Properties predicted by machine learning for materials that may not exist (not calculations).

[ML-DFT-r2SCAN] TaW on amorphous ZrO2 (remark: a learned potential made the glass): unrelaxed work of separation = 3.56 J/m²